Estimated by a model fitted to DFT

NbP(001) grown on FeF<sub>2</sub>(001) by estimated r2SCAN+rVV10 (remark: this method failed a lab check: work of separation) => ideal work of separation (W<sub>sep</sub>) 2.55 J/m²
NaScO<sub>2</sub>(10-14) grown on cubic ZrO<sub>2</sub>(111) by estimated r2SCAN+rVV10 => ideal work of separation (W<sub>sep</sub>) 1.08 J/m²
hexagonal C(0001) grown on V<sub>3</sub>B<sub>4</sub>(110) by estimated r2SCAN+rVV10 => ideal work of separation (W<sub>sep</sub>) 0.42 J/m²
NiAl(110)/B-terminated aluminium diboride-type MgB<sub>2</sub>(10−14) by estimated r2SCAN+rVV10 (remark: this method has passed no lab check, and failed one on pairs that react) => separation work 2.16 J/m²
CrO<sub>2</sub>(100) grown on Mo<sub>2</sub>N(001) by estimated r2SCAN+rVV10 => ideal work of separation (W<sub>sep</sub>) 2.92 J/m²
Fm-3m PbS(110) on Pnma LaYO3(001) by estimated r2SCAN+rVV10 => ideal work of separation (W<sub>sep</sub>) 1.13 J/m²
NbGe<sub>2</sub>(0001) grown on TbZn(111) by estimated r2SCAN+rVV10 => ideal work of separation (W<sub>sep</sub>) 3.05 J/m²
RuO<sub>2</sub>(101) grown on Pb(111) by estimated r2SCAN+rVV10 => ideal work of separation (W<sub>sep</sub>) 1.13 J/m²
Au(110) grown on ScPt(110) by estimated r2SCAN+rVV10 => ideal work of separation (W<sub>sep</sub>) 2.82 J/m²
CuPd(110) on ZnTiO3(10−14) (ilmenite structure) by estimated r2SCAN+rVV10 (remark: this method failed a lab check: a work of adhesion's change between two substrates) => separation work 1.18 J/m²
P213 CoSi(111) on Pm-3m YbHg(111) by estimated r2SCAN+rVV10 => ideal work of separation (W<sub>sep</sub>) 2.7 J/m²
BaZrN<sub>2</sub>(001) grown on SmSF(001) by estimated r2SCAN+rVV10 => ideal work of separation (W<sub>sep</sub>) 0.65 J/m²
Ni<sub>3</sub>Se<sub>2</sub>(11-20) grown on LiTl(110) by estimated r2SCAN+rVV10 => ideal work of separation (W<sub>sep</sub>) 2.08 J/m²
Ca<sub>2</sub>SnO<sub>4</sub>(010) grown on CaMg<sub>2</sub>N<sub>2</sub>(0001) by estimated r2SCAN+rVV10 => ideal work of separation (W<sub>sep</sub>) 1.59 J/m²
MgB<sub>2</sub>(10-11) grown on Mg<sub>3</sub>P<sub>2</sub>(110) by estimated r2SCAN+rVV10 (remark: this method failed a lab check: work of separation) => ideal work of separation (W<sub>sep</sub>) 1.63 J/m²
PrCd(111) grown on WN(10-10) by estimated r2SCAN+rVV10 => ideal work of separation (W<sub>sep</sub>) 2.22 J/m²
RbSmO<sub>2</sub>(0001) grown on CdBr<sub>2</sub>(0001) by estimated r2SCAN+rVV10 => ideal work of separation (W<sub>sep</sub>) 0.26 J/m²
TiAl<sub>3</sub>(101) grown on Nb<sub>3</sub>Si<sub>2</sub>(111) by estimated r2SCAN+rVV10 => ideal work of separation (W<sub>sep</sub>) 3.83 J/m²
FeP<sub>2</sub>(001) grown on MgTiO<sub>3</sub>(01-12) by estimated r2SCAN+rVV10 => ideal work of separation (W<sub>sep</sub>) 1.65 J/m²
Sb(01-15) grown on GeSb<sub>2</sub>Te<sub>4</sub>(0001) by estimated r2SCAN+rVV10 (remark: this method failed a lab check: work of separation) => ideal work of separation (W<sub>sep</sub>) 0.24 J/m²
Sm<sub>2</sub>O<sub>2</sub>S(01-11) grown on PtS(110) by estimated r2SCAN+rVV10 => ideal work of separation (W<sub>sep</sub>) 1.08 J/m²
Os(0001) on Ca-ended CaZrO3(010) (orthorhombic perovskite structure) by estimated r2SCAN+rVV10 (remark: this method failed a lab check: a work of adhesion's change between two substrates) => separation work 1.27 J/m²
P-3m1 Ac2O3(0001) on I222 Ag2BaSnS4(010) by estimated r2SCAN+rVV10 => ideal work of separation (W<sub>sep</sub>) 0.86 J/m²
Cu<sub>3</sub>TaTe<sub>4</sub>(100) grown on AgIn<sub>5</sub>Se<sub>8</sub>(001) by estimated r2SCAN+rVV10 => ideal work of separation (W<sub>sep</sub>) 0.86 J/m²